# A fitted model's guesses for real and hypothetical materials (not simulated directly)

At the ML-r²SCAN+rVV10 with HSE06 band edges level, a NbP(001)/TiP₂S₆(100) stack (remark: this method failed a lab check) shows an n-type Schottky barrier of 0.8 eV. According to ML-LDA, the (101̄1) surface plane of Al7 Ta2 in R3̄m, no. 166 has a γ_surf of 1.7 J m⁻². According to ML-r²SCAN+rVV10 with HSE06 band edges, the interface between Al(001) and YVO₄(100) (zircon structure) has an n-type Schottky barrier of 0.2 eV. According to ML-DD-r²SCANH with spin-orbit coupling, Nb2 O6 S1 in P2₁2₁2, no. 18 has an estimated band gap E_g of 2.2 eV. At the ML model of the study of adsorption in HSE06+D4 (starting from r²SCAN's structures) level, the (101) surface of FeCo in P4/mmm shows a H₂O adsorption energy (HSE06+D4) of -0.7 eV. At the ML-r²SCAN+rVV10 with HSE06 band edges level, Li_{Mg} in ordered MgBr₀.₅Cl₁.₅ in R3̄m, no. 166 (remark: further charges may be stable) shows a (-/0) thermodynamic transition level above the valence band edge of 1.6 eV. According to ML-r²SCAN+rVV10, monolayer Sb2Te3 on IrO2(110) has an energy per unit area to separate the interface into unrelaxed slabs of 1.4 J m⁻². According to ML-r2SCAN, Te at infinite dilution in Pt has a solution energy referenced to the solute's elemental chemical potential of 0.6 eV. According to ML-r²SCAN with HSE06 band edges, N on O's site in BaNbSbO6 in P-31c (in the growth that favours it most) (remark: further charges may be stable) has a formation energy for E_F in the middle of the band gap of 3.7 eV. At the ML-r2SCAN level, Ta9Ga3Re14Sn7Pd in P4mm shows a shear modulus of elasticity of 104 GPa. According to ML-r²SCAN+rVV10, the (0 0 1) surface plane of P10 Pt3 Rh2 in C2/m, no. 12 has a γ_surf of 1.8 J m⁻². At the ML-r²SCAN+rVV10 level, LiGa2AgGe4Se12 in P21 shows a valence-band hole effective mass of 2.1 m₀. According to ML-r2SCAN, In1 Na2 Se6 V2 in C2/m, no. 12 has a plasma frequency of 0.7 eV. According to ML-r²SCAN+rVV10, the (1 0 2) surface plane of Al2 Ge1 N4 Zn1 in I4̄2m, no. 121 has an E_vac − E_VBM of 5.5 eV. At the ML-r²SCAN+U level, La4 Mo4 Na3 O24 Sr1 Ti4 in Pc, no. 7 shows an estimated band gap E_g of 0.8 eV. According to ML-r²SCAN+rVV10 with HSE06 band edges, single-layer InSe contacted by Os(101̄0) (remark: this method failed a lab check) has an n-type Schottky barrier of 1.0 eV. According to ML-r2SCAN, crystalline WHfC₂ in contact with Al₂O₃, with 2 interfacial O atoms per nm² (remark: a learned potential made the glass) has a work per unit area to separate the interface without relaxation of 2.9 J m⁻². According to ML-r2SCAN, Ge2 N4 Ti1 in P4₁22, no. 91 has a shear modulus of elasticity of 153 GPa. At the ML model of a dielectric-dependent hybrid + spin-orbit coupling level, the Pb₀.₅Sr₀.₅SnO₃–BaTi₀.₇₅Zr₀.₂₅O₃ heterointerface, strained to PbSnO₃ (001) (remark: this method failed a lab check) shows a conduction-band edge of BaZr₀.₂₅Ti₀.₇₅O₃ above that of Sr₀.₅Pb₀.₅SnO₃ of -0.2 eV. At the ML-r²SCAN+rVV10 level, the interface between Mo(110) and SnO₂(100) (rutile structure) (remark: this method failed a lab check) shows a work of separation W_sep of 3.6 J m⁻². According to ML-r²SCAN+rVV10 with HSE06 band edges, V_{Te} in ordered Cd₀.₈₇₅Zn₀.₁₂₅Te in F4̄3m, no. 216 (optimal growth conditions for forming the defect) (remark: further charges may be stable) has a formation energy for E_F in the middle of the band gap of 1.7 eV. At the ML-HSE06 + spin-orbit coupling level, In0.3125Ga0.6875As/In0.75Al0.25As0.9375Sb0.0625 on InP(110) (remark: this method failed a lab check) shows a conduction-band edge of In₀.₇₅Al₀.₂₅As₀.₉₃₇₅Sb₀.₀₆₂₅ above that of In₀.₃₁₂₅Ga₀.₆₈₇₅As of 0.3 eV. According to ML-r²SCAN+U, MgMnRuO6 in P312 (remark: without LO-TO splitting) has a top zone-centre optical mode of 707 cm⁻¹. At the ML-HSE06 level, Eu2CdP2 in Cmc21 shows an estimated band gap E_g of 0.4 eV.